Neural-network predictions for materials that may not exist.

| Compound | Space group | Case | Functional | Remark | Result |
|---|---|---|---|---|---|
| intermetallic ZrIn3 | I4/mmm, No. 139 | interchange of one In atom and one Zr atom, charge: 0 | ML-r²SCAN | - | total energy change on exchanging the positions of two nearby atoms 2.16 eV |
| Ti(0001) on ZrO2(210) (polar orthorhombic hafnia structure) | - | - | ML-r2SCAN+rVV10 with HSE06 band edges | - | n-type barrier height 1.04 eV |
| zincospiroffite (Zn2Te3O8) | - | N dopant on a Te site, at the allowed chemical potentials that minimize its formation energy | ML-r2SCAN with HSE06 band edges | further charges may be stable | defect formation energy with E_F halfway between the VBM and CBM 3.25 eV |
| magnesium calcium oxide MgCa2O3 | Imm2, No. 44 | - | ML-r²SCAN | - | enthalpy of formation -3.00 eV per atom |